Calculated results with some random noise added

monoclinic HfO<sub>2</sub>, silicon–tungsten defect pair (Si<sub>Hf</sub>–W<sub>Hf</sub>) by approximate HSE06 -> pair binding energy for neutral pair from neutral constituents (energy cost of separating the pair) -0.45 eV